Q: What does ML-r²SCAN+rVV10 give for Cs₂ScYTe₄ (P2/m, #10)?
A: The predicted minimum direct band gap is 1.4 eV.